Q: What does ML-r2SCAN meta-GGA give for α-Ga2O3(0001) with a Pt3Sn overlayer?
A: The interface energy is 1.27 J/m².

Q: What does ML-r2SCAN meta-GGA give for Cd2SeTe(001) with a RhPb2 overlayer?
A: The interface energy is 0.37 J/m².